Machine-learning estimates, not calculations

ML-estimated r2SCAN+rVV10 gives Pm-3m CoGa(110) on P42/mnm GeO2(110) (remark: this method failed a lab check: work of separation) an ideal work of separation of 1.13 J m-2. ML-estimated r2SCAN+rVV10 gives orthorhombic Pt$_{2}$Ge$_{3}$ (100) on a hexagonal Tc (0001) substrate an ideal work of separation of 3.32 J m-2. ML-estimated r2SCAN+rVV10 predicts that L12 NbRh$_{3}$ (110) on a tetragonal AlGaAs$_{2}$ (100) [zincblende (110)] substrate (remark: this method failed a lab check: work of separation) has an ideal work of separation of 3.54 J m-2. ML-estimated r2SCAN+rVV10 predicts that Mg (0001)/rhombohedral trifluoride-structured AlF$_{3}$ (01$\bar{1}$2) (remark: this method failed a lab check: a work of adhesion's change between two substrates) has an ideal work of separation of 0.49 J m-2. ML-estimated r2SCAN+rVV10 gives δ-NbN (100) on a hexagonal ScB$_{2}$ (0001) substrate an ideal work of separation of 3.79 J m-2. ML-estimated r2SCAN+rVV10 gives hexagonal Ti$_{2}$GaC (0001) on an orthorhombic YAlO$_{3}$ (110) substrate (remark: this method failed a lab check: work of separation) an ideal work of separation of 2.52 J m-2. ML-estimated r2SCAN+rVV10 predicts that F-43m InP(110) on P63/mmc MgMoN2(0001) has an ideal work of separation of 1.31 J m-2. ML-estimated r2SCAN+rVV10 predicts that tetragonal Ta$_{2}$Ni (101) on a monoclinic Ga$_{2}$O$_{3}$ (100) substrate (remark: this method failed a lab check: work of separation) has an ideal work of separation of 1.9 J m-2. ML-estimated r2SCAN+rVV10 predicts that cubic ZnAl$_{2}$O$_{4}$ (110) on a tetragonal BaTiO$_{3}$ (110) substrate has an ideal work of separation of 2.82 J m-2. ML-estimated r2SCAN+rVV10 predicts that cubic ZrN (100) on a WC-type ZrTe (11$\bar{2}$0) substrate has an ideal work of separation of 1.54 J m-2. ML-estimated r2SCAN+rVV10 predicts that B2 HoRh (110) on an orthorhombic BiTi$_{8}$O$_{7}$ (010) substrate has an ideal work of separation of 2.25 J m-2. ML-estimated r2SCAN+rVV10 predicts that trigonal B$_{2}$O$_{3}$ (01$\bar{1}$1) on a trigonal Te (10$\bar{1}$0) substrate has an ideal work of separation of 0.23 J m-2.